LuMoHWO₈ (No. 12) / ML-HSE06 / high-frequency relative permittivity 3.51